A fitted model's guesses

[ML-r²SCAN] ordered Hf0.5Ti0.5Th2 in P-1: plasma frequency = 3.14 eV
[ML-r²SCAN] Pt4SrSi2 in P42/mnm: plasma frequency = 4.10 eV